ML estimates (not simulated directly):

crystal	symmetry	system	theory	result
Nb₅Sb₄	#87	(110)-oriented surface	ML-r²SCAN	adsorption energy of H by r2SCAN 0.13 eV
LaRuGe	#129	(001)-oriented surface	ML-RPBE	adsorption energy of O by RPBE -1.20 eV
La₁₂Pd₂RhSe₁₂	#12	(111)-oriented surface	ML-RPBE	adsorption energy of H by RPBE -0.43 eV
Tl₂SrAs₂O₇	#166	(0001)-oriented surface	ML-r²SCAN	adsorption energy of OOH by r2SCAN 4.80 eV
Hf₂TcIn	#225	(331)-oriented surface	an ML model of the study of adsorption in HSE06+D4 (starting from r2SCAN's structures)	adsorption energy of O by HSE06+D4 -2.84 eV
Ba₃Cd₂Ni₅Mo₁₀O₄₀	#148	(112̄0)-oriented surface	an ML model of the study of adsorption in HSE06 (starting from r2SCAN's structures)	adsorption energy of O by HSE06 3.47 eV
ZrCoPdAl	F-43m	(110) surface	ML-BEEF-vdW, on RPBE's structures	adsorption energy of N by BEEF-vdW -1.73 eV
Sm₂Si₂O₇ (samarium disilicate)	#227	(311)-oriented surface	an ML model of the study of adsorption in HSE06 (starting from r2SCAN's structures)	adsorption energy of H by HSE06 0.01 eV
Ga₃SiCN₃	#31	(120)-oriented surface	ML-RPBE	adsorption energy of H by RPBE -0.87 eV
La₈Hf₆Al₃N₉	#2	(001)-oriented surface	ML-RPBE	adsorption energy of CO by RPBE -1.30 eV
Ti3MnGaPdO10	P-1	(110) surface	ML-RPBE	adsorption energy of H by RPBE -0.73 eV
CdIn₁₅O₂₄	#148	(0001)-oriented surface	ML-r²SCAN	adsorption energy of H by r2SCAN -2.39 eV
Ca4BiAs2	I-42d	(110) surface	ML-RPBE	adsorption energy of H by RPBE -0.20 eV
CaBeAsP	#11	(001)-oriented surface	ML-RPBE	adsorption energy of N by RPBE 0.64 eV
KNa₂NpO₅	#71	(105)-oriented surface	an ML model of the study of adsorption in HSE06 (starting from r2SCAN's structures)	adsorption energy of H by HSE06 -1.58 eV
Cd₄Ge₂O₇(O₃)	#44	(010)-oriented surface	ML-r²SCAN	adsorption energy of S by r2SCAN 0.26 eV
VRh₆Zn	#123	(111)-oriented surface	ML-RPBE	adsorption energy of S by RPBE -2.19 eV
V₂Se	#129	(001)-oriented surface	ML-RPBE	adsorption energy of H by RPBE 0.64 eV
Co₄NiIr₅	#10	(111)-oriented surface	ML-RPBE	adsorption energy of CO by RPBE -1.76 eV
Na₂CaPt₂	#139	(001)-oriented surface	ML-RPBE	adsorption energy of O by RPBE 0.42 eV
ZrPd2Cu	Pmmn	(001) surface	ML-r²SCAN	adsorption energy of H2O by r2SCAN -0.62 eV
FeCo₄Ge₅	#123	(110)-oriented surface	ML-r²SCAN	adsorption energy of H2O by r2SCAN -0.53 eV
Na₅CeO₅	#12	(100)-oriented surface	ML-RPBE	adsorption energy of N by RPBE 1.86 eV
Ru₅Ir₃	#25	(001)-oriented surface	ML-BEEF-vdW, on RPBE's structures	adsorption energy of H by BEEF-vdW -0.49 eV
Zr₂IrZn	#225	(110)-oriented surface	ML-r²SCAN	adsorption energy of N by r2SCAN -2.28 eV
ScTeSe₄	#12	(001)-oriented surface	ML-RPBE	adsorption energy of OH by RPBE 0.97 eV
CaMg₄Sb₂	#136	(110)-oriented surface	ML-r²SCAN	adsorption energy of F by r2SCAN -2.87 eV
BaHfZn₃Ni₂Ir₂	#191	(101̄1)-oriented surface	an ML model of the study of adsorption in HSE06 (starting from r2SCAN's structures)	adsorption energy of F by HSE06 -1.75 eV
Ca₆Mg₃Tl₂InF₁₂	#62	(111)-oriented surface	an ML model of the study of adsorption in HSE06+D4 (starting from r2SCAN's structures)	adsorption energy of CO by HSE06+D4 -0.81 eV
Ga₁₄Co₂S₃O₂₁	#12	(111̄)-oriented surface	an ML model of the study of adsorption in HSE06 (starting from r2SCAN's structures)	adsorption energy of F by HSE06 0.44 eV
Pd₂Zn₁₃	#12	(112̄)-oriented surface	an ML model of the study of adsorption in HSE06 (starting from r2SCAN's structures)	adsorption energy of H by HSE06 0.03 eV
Si3O4N2H2	Cc	(010) surface	ML-RPBE	adsorption energy of O by RPBE 1.50 eV